Rough figures, taken from calculations and perturbed at random

crystal & space group & case & method & remark & result \\
\hline
SiC & - & Se on the Si site paired with a Si vacancy [+1], 4H, unpaired electrons: 1 & approximate r2SCAN & - & kinetic barrier to long-range diffusion (within the (0 0 1) plane) 6.27 eV \\
Ge & Fd-3m & Ge-site N with an adjacent Ge vacancy, q = -1, diamond-cubic & approximate r2SCAN & At the lowest form or the saddle a carrier is only weakly bound, and spreads over much of the supercell & migration energy (in all three dimensions) 2.88 eV \\
YOF & - & interstitial Mn atom carrying total charge +2, rhombohedral, unpaired electrons: 5 & approximate r2SCAN & In r2SCAN the search met a form with two or more host atoms on other elements' sites, 2.6 eV under the path's top & hopping barrier for long-range diffusion (within the (0 0 1) plane) 3.24 eV \\
Al2O3 & R-3c & interstitial W diffusion, corundum, charge +2, unpaired electrons: 2 & approximate HSE06 & 1 of the search's elastic bands or relaxations gave no result, which could hide a lower path & migration barrier (along [0 0 1]) 4.05 eV \\